Machine-learning estimates, not calculations

{"formula": "tetragonal Zr5Te4 (100)/cubic K2O (110)", "xc": "ML-predicted r2SCAN+rVV10", "remark": "this method failed a lab check: work of separation", "W_sep [J/m2]": 0.9}
{"formula": "monoclinic ZnSiO3 (100)/orthorhombic BaCO3 (100)", "xc": "ML-predicted r2SCAN+rVV10", "W_sep [J/m2]": 1}
{"formula": "cuprite Cu2O (111)/rhombohedral InF3 (01-12)", "xc": "ML-predicted r2SCAN+rVV10", "W_sep [J/m2]": 1.1}
{"formula": "tetragonal NbPd3 (101)/cubic Mg2Ge (111)", "xc": "ML-predicted r2SCAN+rVV10", "remark": "this method failed a lab check: work of separation", "W_sep [J/m2]": 2.5}
{"formula": "P63/mmc Ti3Al(10-10) on R-3c Ba3W2O9(11-20)", "xc": "ML-predicted r2SCAN+rVV10", "remark": "this method failed a lab check: work of separation", "W_sep [J/m2]": 1.7}
{"formula": "Pm-3m LaB6(111) on P-3m1 Er2O2Se(0001)", "xc": "ML-predicted r2SCAN+rVV10", "remark": "this method failed a lab check: work of separation", "W_sep [J/m2]": 1.2}
{"formula": "cubic MgAg (110)/α-CaF2 (110)", "xc": "ML-predicted r2SCAN+rVV10", "remark": "this method failed a lab check: work of separation", "W_sep [J/m2]": 0.7}
{"formula": "orthorhombic Ag3Sn (100)/hexagonal SrP (10-10)", "xc": "ML-predicted r2SCAN+rVV10", "remark": "this method failed a lab check: work of separation", "W_sep [J/m2]": 1.3}
{"formula": "hexagonal Hf (0001)/hexagonal NdGa2 (10-12)", "xc": "ML-predicted r2SCAN+rVV10", "W_sep [J/m2]": 2.8}
{"formula": "Au (001) in contact with NiGe (111) (MnP type)", "xc": "ML-predicted r2SCAN+rVV10", "remark": "this method has passed no lab check, and failed one on pairs that react", "W_sep [J/m2]": 2.4}
{"formula": "CuZn (110) in contact with ZrC (001) (rock salt type)", "xc": "ML-predicted r2SCAN+rVV10", "remark": "this method has passed no lab check, and failed one on pairs that react", "W_sep [J/m2]": 2.3}
{"formula": "hexagonal WN (10-10)/tetragonal Ca4As2O (001)", "xc": "ML-predicted r2SCAN+rVV10", "remark": "this method failed a lab check: work of separation", "W_sep [J/m2]": 0.9}